Neither calculated nor measured, every value below is a machine-learned model's estimate of what the named method would find. Some random noise has been added.

System: the Al$_3$Sc(111)/Ta$_2$C(0001) (anti-CdI2 structure) boundary decorated with manganese impurities at 1.1e15 cm⁻² (remark: this method has passed no lab check, and failed one on pairs that react); functional: ML-estimated r2SCAN+rVV10; work of separation (relaxed separated slabs minus the joined interface, per unit area, with the impurity on its preferred side): about 3.9 J m-2.
System: the TiN(001)/RuSi(110) (caesium chloride structure) stack with 1.2e15 nitrogen atoms per square centimetre between the layers (remark: not checked against measurements); functional: ML-estimated r²SCAN; relaxed work of separation (cost per unit area of detaching the film, with the impurity on the more favourable face): 0.8 J m-2.
ML-estimated HSE binding energy of the complex (neutral defects, isolated defects minus complex) for Mn on C's site next to P on C's site in C (Fd-3m): about 3.4 eV.
With exchange and correlation described by ML-estimated r2SCAN+rVV10, the relaxed interfacial work of separation for Sc(0001) in contact with W$_2$C(111) (ζ-Fe2N structure) across an interface containing a sheet density of 8.8e14 phosphorus atoms per cm² (remark: this method has passed no lab check, and failed one on pairs that react) is 3.35 J m-2.
With the ML-estimated r²SCAN functional, the work of separation (relaxed, with the impurity staying on whichever surface gives the lower energy) for the Tl(0001)-on-HfO$_2$(210) (polar orthorhombic hafnia structure) interface carrying 7.0e14 carbon atoms per square centimetre (remark: not checked against measurements) works out to 0.4 J m-2.
The ML-estimated r²SCAN result for the relaxed work of separation of MgO(001) (rock salt structure) covered first with 7.1 carbon atoms per square nanometre and then with Ta(110) (remark: not checked against measurements) is 0.7 J m-2.
Property: interfacial work of separation; system: the Sb(0001)/WO$_2$(111) (tugarinovite structure) interface with chlorine impurities at 4.6e14 cm⁻² (remark: not checked against measurements); ML-estimated r²SCAN value: about 0.1 J m-2.
